Values estimated by a neural network.

* non-crystalline aluminum yttrium barium oxide (Al₀.₅Y₀.₂₈Ba₀.₂₂O₁.₃₉): ML-r2SCAN with HSE06's shift (remark: a learned potential made the glass; this method failed a lab check) estimated optical band gap (Tauc) 5.41 eV
* In₀.₄₃₇₅Al₀.₅₆₂₅As₀.₃₇₅P₀.₆₂₅/MgS heterojunction on a (110) Zn₀.₁₈₇₅Mg₀.₈₁₂₅S substrate: ML-HSE06 + spin-orbit coupling (remark: this method failed a lab check) E_v(In₀.₄₃₇₅Al₀.₅₆₂₅As₀.₃₇₅P₀.₆₂₅) - E_v(MgS) 2.25 eV
* non-crystalline Te-Ge-Sb (36 at.% Ge and 11 at.% Sb, balance Te): ML-r2SCAN+D3 (remark: a learned potential made the glass) estimated band gap excluding tail states 0.94 eV
* bcc Li(100)/bcc Mo(110) junction: ML-r2SCAN+rVV10 (remark: this method failed a lab check) ideal work of separation 2.12 J/m²
* TeSeO₄ (Cc, No. 9), N_O: ML-DFT-HSE06 (remark: further charges may be stable) charge-state transition level (+/0) referenced to the VBM 0.79 eV
* Lu₂MoO₆ (I4₁/acd, No. 142): ML-r2SCAN+U electron band mass 4.8 mₑ
* Ta2O5 (C2/c), Hf on Ta's site: ML-r2SCAN with HSE06 band edges (remark: further charges may be stable) acceptor ionization energy (0/−) 0.86 eV
* cubic YMg(110)/cubic Y₂Ti₂O₇(110) interface: ML-r2SCAN+rVV10 with HSE06 band edges (remark: this method failed a lab check) electron barrier height 0.47 eV